Surrogate-model predictions

monoclinic ZrO2(110) on DyCl3(021) by ML-r2SCAN+rVV10 → interface separation energy 0.62 J/m2
Ta2AlC(0001) on Cu3Al(001) by ML-r2SCAN+rVV10 → interface separation energy 4.42 J/m2
Rh(110) on Hf3Si2(100) by ML-r2SCAN+rVV10 → interface separation energy 5.72 J/m2
Pm-3m BaMoO3(111) on P63/mmc BaNiO3(10-10) by ML-r2SCAN+rVV10 (remark: this method failed a lab check: work of separation) → interface separation energy 3.63 J/m2
MgAu(100) on Ba4As2O(101) by ML-r2SCAN+rVV10 (remark: this method failed a lab check: work of separation) → interface separation energy 1.08 J/m2
SrMg(100) on YRh2(100) by ML-r2SCAN+rVV10 → interface separation energy 2.74 J/m2
TiSe(10-10) on bcc W(100) by ML-r2SCAN+rVV10 → interface separation energy 3.5 J/m2
IrO2(100) on Ta2AlC(0001) by ML-r2SCAN+rVV10 → interface separation energy 5.62 J/m2
Pm-3m ScPd3(100) on P63/mmc Ti2GaC(0001) by ML-r2SCAN+rVV10 → interface separation energy 4.61 J/m2
Zr3Si(100) on Ge(100) by ML-r2SCAN+rVV10 (remark: this method failed a lab check: work of separation) → interface separation energy 3.15 J/m2
AlAs(100) on ZnSnP2(100) by ML-r2SCAN+rVV10 → interface separation energy 1.71 J/m2
Co2FeAl(111) on YZn(100) by ML-r2SCAN+rVV10 → interface separation energy 3.9 J/m2
VTc(100) on BaS(100) by ML-r2SCAN+rVV10 (remark: this method failed a lab check: work of separation) → interface separation energy 1.5 J/m2
Fm-3m LaMg3(111) on Pm-3m NdZn(110) by ML-r2SCAN+rVV10 → interface separation energy 1.81 J/m2
Nb(110) on ZrAl3(001) by ML-r2SCAN+rVV10 → interface separation energy 4.33 J/m2
V3Si(110) on Mo5Si3(100) by ML-r2SCAN+rVV10 → interface separation energy 5.46 J/m2